# Output of a DFT surrogate for materials that may not exist

[ML-r2SCAN] K2ZnSe4O14·2H2O [P-1]: bulk elastic modulus = 24 GPa
[ML-r2SCAN+rVV10] anti-Th3P4-type Nd4Bi3: bulk elastic modulus = 60 GPa